Predictions of a model fitted to DFT (not calculations)

(01-15) Cs2LaNp3O12 surface (#166) / ML-r2SCAN meta-GGA / surface energy 0.48 J/m2
CsScP2Se6 (P312) / ML-r2SCAN+rVV10 / bulk modulus 18.0 GPa